Rough figures, taken from calculations and perturbed at random.

The table lists the approximate HSE06 binding energy E_b for neutral pair from neutral constituents (energy cost of separating the pair) for a complex of substitutional Si on the Ga site and a P vacancy defect in GaP (remark: Si_Ga–v_P can rearrange into a lower defect; v_P can rearrange into a lower defect) as about 1.67 eV.
Checked the approximate r2SCAN+rVV10 with HSE06 band edges conduction band step from ZrS₃ to SiH for the SiH/ZrS₃ vdW heterojunction and got 2.25 eV.
Method: approximate r2SCAN; property: segregation energy from bulk GaN; structure: Sb incorporated on the N sublattice at the AlN-on-GaN(0001) interface (2.85 x 10^14 cm^-2); value: 0.1 eV.
The E(-/2-) - E_VBM obtained with approximate PBE0 for a complex of substitutional B on the Si site and substitutional Ga on the Si site in alpha-quartz O₂Si is 4.08 eV.
System: the In₀.₅₆₂₅Ga₀.₄₃₇₅As/In₀.₈₇₅Ga₀.₁₂₅P heterojunction grown on InP(001); functional: approximate HSE06 + spin-orbit coupling; valence band step from In₀.₈₇₅Ga₀.₁₂₅P to In₀.₅₆₂₅Ga₀.₄₃₇₅As: about 0.5 eV.
The mean segregation energy ΔE_seg per point defect obtained with approximate r2SCAN for the Cu Σ5(310) GB with interstitial O (site 1) and substitutional S (large-volume site) is about -1.19 eV.
